Within ML-r2SCAN+rVV10, Ag(001) on Ni2B(101) (CuAl2 structure) (remark: this method failed a lab check) is found to have an ideal work of separation (W_sep) of 2.73 J/m2. Within ML-r2SCAN+rVV10, amorphous Si88Ni12 oxynitride with 40% N (remark: a learned potential made the glass) is found to have an energy of formation from the elements of -2.02 eV atom⁻¹. the Si(001)–Ti₂N interface, with interfacial Sr was studied in ML-DFT (r2SCAN), where its energy per unit interface area equals 0.98 J/m2. amorphous (Sc₂O₃)₀.₃₃₃(TiO₂)₀.₄₆₇(SiO₂)₀.₂ was studied in an ML model of a learned potential, where its dens. equals 3.79 g/cm3. Within ML-r2SCAN+rVV10, amorphous (SnO₂)₀.₅₁₂(Ga₂O₃)₀.₂₂(ZnO)₀.₂₆₈ (remark: a learned potential made the glass) is found to have an energy of formation from the elements of -1.81 eV atom⁻¹. Within ML-r2SCAN+rVV10, amorphous (TiO₂)₀.₅(BaO)₀.₃₇(ZrO₂)₀.₁₃ (remark: a learned potential made the glass) is found to have an energy of formation from the elements of -3.42 eV atom⁻¹. Within ML-r2SCAN+rVV10, SrSb₂Te₄ (R3̄m) is found to have a shear modulus μ of 18.9 GPa. Within ML-r2SCAN with HSE06 band edges, vanadium-site W in YBeVO₄ (P2₁/m) (growth conditions giving the lowest defect formation energy) (remark: further charges may be stable) is found to have a formation energy with the Fermi level at midgap of 0.96 eV.